ML-r2SCAN+rVV10 predicts that rhombohedral C<sub>4</sub>H<sub>10</sub>ClNO<sub>3</sub> in R3, No. 146 has an electron effective mass of 3.8 electron masses. ML-r2SCAN gives monoclinic KLi<sub>2</sub>(OH)<sub>3</sub> in P2<sub>1</sub>/m, No. 11 an electron effective mass of 0.55 electron masses. ML-r2SCAN gives Rb3KZn2Sn2 in Pm, No. 6 an electron effective mass of 0.80 electron masses. ML-r2SCAN+rVV10 predicts that monoclinic Tl<sub>3</sub>CdICl<sub>4</sub> in C2/m, No. 12 has an electron effective mass of 0.54 electron masses. ML-r2SCAN+U gives cubic Rb<sub>2</sub>Co<sub>2</sub>Mo<sub>3</sub>O<sub>12</sub> in P2<sub>1</sub>3, No. 198 an electron effective mass of 20.6 electron masses. ML-r2SCAN+U+rVV10 gives trigonal PbTiCrCl<sub>6</sub> in P312, No. 149 an electron effective mass of 4.1 electron masses. ML-r2SCAN predicts that A-type Sm<sub>2</sub>O<sub>3</sub> has an electron effective mass of 0.88 electron masses. ML-r2SCAN gives rhombohedral Ca<sub>2</sub>BiGa<sub>3</sub>O<sub>8</sub> in R3m, No. 160 an electron effective mass of 0.83 electron masses. ML-r2SCAN+rVV10 predicts that rhombohedral Ba<sub>7</sub>OTe<sub>6</sub> in R-3, No. 148 has an electron effective mass of 0.66 electron masses. ML-r2SCAN, without spin-orbit coupling, over all directions predicts that orthorhombic Mg<sub>2</sub>GaCrN<sub>4</sub> in Pmn2<sub>1</sub>, No. 31 has an electron effective mass of 2.47 electron masses. ML-r2SCAN+rVV10 predicts that rhombohedral Rb<sub>2</sub>O in R-3m, No. 166 has an electron effective mass of 0.38 electron masses. ML-r2SCAN gives tetragonal Rb<sub>2</sub>CrH<sub>5</sub> in P4/mmm, No. 123 an electron effective mass of 1.07 electron masses. ML-r2SCAN+rVV10 predicts that ZnSc2S4 in C2 has an electron effective mass of 0.54 electron masses. ML-r2SCAN gives SrH4I2S10·2H2O in C2/c an electron effective mass of 1.39 electron masses. ML-r2SCAN predicts that Sr2ScInS5 in Cmc21 has an electron effective mass of 0.69 electron masses. ML-r2SCAN+rVV10 gives C8H12O8Si in P-421c an electron effective mass of 5.4 electron masses. ML-r2SCAN gives rhombohedral AlVO<sub>3</sub> in R3c, No. 161 an electron effective mass of 4.9 electron masses. ML-r2SCAN+rVV10 predicts that triclinic C<sub>3</sub>H<sub>10</sub>Cl<sub>5</sub>Hg<sub>2</sub>As in P-1, No. 2 has an electron effective mass of 1.13 electron masses. ML-r2SCAN+rVV10 gives Sr14H13N3O6 in P21 an electron effective mass of 2.39 electron masses. ML-r2SCAN+rVV10 predicts that monoclinic Fr<sub>3</sub>LaBe<sub>3</sub>Tl<sub>5</sub>Br<sub>17</sub> in P2<sub>1</sub>/m, No. 11 has an electron effective mass of 4.4 electron masses. ML-r2SCAN+rVV10 predicts that trigonal Ca<sub>3</sub>TeSe<sub>2</sub> in P-3m1, No. 164 has an electron effective mass of 0.39 electron masses. ML-r2SCAN+rVV10 gives triclinic B<sub>14</sub>H<sub>15</sub>N<sub>5</sub>O in P-1, No. 2 an electron effective mass of 7.2 electron masses. ML-r2SCAN gives Sr2Ta2O7 in R-3m an electron effective mass of 0.82 electron masses. ML-r2SCAN+U predicts that monoclinic Bi<sub>3</sub>YO<sub>7</sub> in P2<sub>1</sub>, No. 4 has an electron effective mass of 1.64 electron masses. ML-r2SCAN+rVV10 gives triclinic YAtC<sub>2</sub>S<sub>2</sub>Cl<sub>6</sub> in P-1, No. 2 an electron effective mass of 4.9 electron masses. ML-r2SCAN+U gives monoclinic Pb<sub>2</sub>CeMnO<sub>6</sub> in C2/m, No. 12 an electron effective mass of 12.8 electron masses. ML-r2SCAN predicts that monoclinic Ac<sub>7</sub>LaH<sub>8</sub>O<sub>8</sub> in Pc, No. 7 has an electron effective mass of 1.29 electron masses. ML-r2SCAN+rVV10 gives orthorhombic K<sub>3</sub>WO(SH)S<sub>3</sub> in Pmn2<sub>1</sub>, No. 31 an electron effective mass of 2.52 electron masses. ML-r2SCAN+rVV10 predicts that triclinic Pd<sub>4</sub>H<sub>10</sub>As<sub>4</sub>Na<sub>2</sub>O<sub>7</sub> in P-1, No. 2 has an electron effective mass of 0.97 electron masses. ML-HSE06 with spin-orbit coupling where it matters, over all directions predicts that cubic Ca<sub>3</sub>HgO<sub>4</sub> in Pm-3m, No. 221 has an electron effective mass of 0.270 electron masses. ML-r2SCAN+rVV10 gives monoclinic RbAgYCl<sub>5</sub> in C2/c, No. 15 an electron effective mass of 0.78 electron masses. ML-r2SCAN, without spin-orbit coupling, over all directions predicts that monoclinic Zn<sub>2</sub>Ge<sub>2</sub>As<sub>3</sub>P in C2, No. 5 has an electron effective mass of 0.091 electron masses.